Surrogate-model predictions

[ML-predicted r²SCAN+rVV10] I4/m Zr5Te4(110) on I4/mmm Sr2ZnN2(001) (remark: this method failed a lab check: work of separation): work of separation per unit area = 1.2 J/m2
[ML-predicted r²SCAN+rVV10] Cmcm TiSi2(010) on Pa-3 RuS2(100) (remark: this method failed a lab check: work of separation): work of separation per unit area = 2.4 J/m2
[ML-predicted r²SCAN+rVV10] film of trigonal Ti2O(0001) on cubic HoTe(100): work of separation per unit area = 2.31 J/m2
[ML-predicted r²SCAN+rVV10] film of AlB2-type YSi2(10-10) on hexagonal InN(10-10) (remark: this method failed a lab check: work of separation): work of separation per unit area = 1.88 J/m2
[ML-predicted r²SCAN+rVV10] film of cubic YB6(111) on rhombohedral B6P(0001) (remark: this method failed a lab check: work of separation): work of separation per unit area = 3.06 J/m2
[ML-predicted r²SCAN+rVV10] P63/mmc V2AlC(0001) on Fd-3m YRh2(111): work of separation per unit area = 3.52 J/m2
[ML-predicted r²SCAN+rVV10] film of cubic InAs(100) on cubic InP(110): work of separation per unit area = 1.39 J/m2
[ML-predicted r²SCAN+rVV10] film of tetragonal BaWO4(001) on chalcopyrite MgGeP2(001): work of separation per unit area = 0.84 J/m2
[ML-predicted r²SCAN+rVV10] film of cubic MgAu(111) on orthorhombic PbBi2S4(001) (remark: this method failed a lab check: work of separation): work of separation per unit area = 1.09 J/m2
[ML-predicted r²SCAN+rVV10] film of Cu3Au-type PaIr3(110) on rhombohedral AlF3(10-14) (remark: this method failed a lab check: work of separation): work of separation per unit area = 1.25 J/m2
[ML-predicted r²SCAN+rVV10] P63/mmc Tb(0001) on Fd-3m ZrW2(110): work of separation per unit area = 3.92 J/m2
[ML-predicted r²SCAN+rVV10] film of cubic AlSb(110) on hexagonal BeO(11-20): work of separation per unit area = 0.22 J/m2